These calculated values have been blurred a little, so none is exact.

Question: For Y2C(0001) deposited on AlF3(0001) (remark: this method failed a lab check: a barrier's change between two metals on one substrate), what is the electron barrier in approximate r2SCAN+rVV10 with HSE06 band edges? Answer: 1.72 eV.
The entry for ZrSiS(001) deposited on NaInS2(10-14) (remark: this method failed a lab check: a barrier's change between two metals on one substrate) records the approximate r2SCAN+rVV10 with HSE06 band edges electron barrier as 2.00 eV.
For the electron barrier for ZnSe(110) covered by ScRh3 (remark: this method failed its lab check), the approximate r2SCAN with HSE06 band edges value is about 0.61 eV.
[approximate r2SCAN+rVV10 with HSE06 band edges] The electron barrier for Cr(111) deposited on RbHoO2(0001) (remark: this method failed a lab check: a barrier's change between two metals on one substrate; 4f levels left out) is 4.30 eV.
The approximate r2SCAN with HSE06 band edges result for the electron barrier of Si(110) covered by YIr2 (remark: this method failed its lab check) is 0.4 eV.
Checked the approximate r2SCAN+rVV10 with HSE06 band edges electron barrier for Pt(001) on Sc2Si2O7(110) (thortveitite structure) and got about 2.75 eV.
If you need the electron barrier for BP(001) covered by LaZn (remark: this method failed its lab check), approximate r2SCAN with HSE06 band edges gives about 0.85 eV.
Modelling a film of amorphous Ta0.6La0.4O2.1 on AlGaAs2 (remark: a learned potential made the glass; this method failed its lab check) with approximate r2SCAN with hybrid band edges, one finds that the electron barrier is 1.45 eV.
The approximate r2SCAN+rVV10 with HSE06 band edges number for the electron barrier of h-BN monolayer supported on HfTe2 is 3.50 eV.
Note that the approximate r2SCAN with HSE06 band edges electron barrier for SiGe(110) covered by TiAl (remark: this method failed its lab check) is about 0.8 eV.
Checked the approximate r2SCAN+rVV10 with HSE06 band edges electron barrier for monolayer SnSe on Rh(110) (remark: the sheet didn't stay whole; this method failed a lab check: a barrier's change between two contacts, against spectra) and got about 0.8 eV.
Approximate r2SCAN with HSE06 band edges puts the electron barrier for GaAs(001) covered by NiGe (remark: this method failed a lab check: a barrier's change between two contacts on one III–V crystal; this method failed a lab check: a barrier's change between two nitrides or other such compounds on Si or Ge) at about 0.25 eV.
The entry for Au(001) on LiTaO3(11−20) records the approximate r2SCAN+rVV10 with HSE06 band edges electron barrier as 1.3 eV.
We report the approximate r2SCAN+rVV10 with HSE06 band edges electron barrier for I4/mmm Hf3Te2(001) on Fm-3m PbSe(110) (remark: this method failed a lab check: a barrier's change between two metals on one substrate) as about -0.59 eV.
If you need the electron barrier for Ag(111) on AlN(10−10), approximate r2SCAN+rVV10 with HSE06 band edges gives 3.4 eV.
For Ge(110) covered by Sn, the electron barrier expected from approximate r2SCAN with HSE06 band edges is 0.0 eV.
For CuAu(101) on LaInO3(100) (orthorhombic perovskite structure), we find the approximate r2SCAN+rVV10 with HSE06 band edges electron barrier to be 1.6 eV.
As for Si(111) covered by TaRh3 (remark: this method failed its lab check), the electron barrier with approximate r2SCAN with HSE06 band edges comes out at 0.8 eV.
